Rough figures, taken from calculations and perturbed at random

monoclinic HfO2 [P21/c], C on O's site next to In on Hf's site / approximate HSE06 hybrid DFT / (0/3-) defect level above the top of the valence band: 3.23 eV